Wherever a method is named below, the value is a machine-learned estimate of what it would give, not a calculation or measurement. Some random noise has been added.

For a single zinc atom replacing Ge located at the Ge (110)/Li boundary (remark: an idealized interface), we find the ML-r2SCAN interfacial segregation energy (energy at the preferred interface site, taking the semiconductor interior as zero) to be -1.5 eV.
For a system consisting of the Mo (110)/La₂SiO₅ (100) interface with a sheet density of 1.0e15 boron atoms per cm² (remark: this method failed a lab check: a work of adhesion's change between two substrates), the ML-r²SCAN+rVV10 work of separation (relaxed, with the impurity staying on whichever surface gives the lower energy) is about 1.52 J m⁻².
For reference, the ML-HSE06 Eb (energy cost of separating the pair) for neutral defects for a vacancy on the tungsten sublattice next to phosphorus at the tungsten position (VW–PW) in 2H-WSe2 (P63/mmc) is 0.4 eV.
ML-r2SCAN puts the work of separation for Zn (0001) on LiCl (001) with a sheet density of 1.3e15 hydrogen atoms per cm² trapped beneath the film (remark: not checked against measurements) at about 0.04 J m⁻².
In this work, the bulk-to-interface segregation energy for a single cobalt interstitial at the buried interface of CaGe-covered Ge (110) (remark: an idealized interface) at the ML-r2SCAN level is about -1.3 eV.
Within the ML-HSE06 approximation, the association energy for neutral defects (energy released on pairing) for the complex formed by a substitutional manganese atom and a substitutional lanthanum atom in cubic diamond (carbon) takes the value about 2.95 eV.
